Surrogate-model predictions

{"formula": "β-trisilicon tetranitride", "case": "Ta_Si–C_N complex", "xc": "ML-hybrid DFT (HSE06)", "remark": "shallow levels aren't counted", "transition level above valence band (0/-1) [eV]": 4.79}
{"formula": "CaF2", "sg": "Fm-3m", "case": "I on F's site next to Lu on Ca's site", "xc": "estimated hybrid DFT (HSE06)", "binding energy (positive if they attract) (I_F(-1) + Lu_Ca(-1) → I_F–Lu_Ca(-2)) [eV]": 0.66}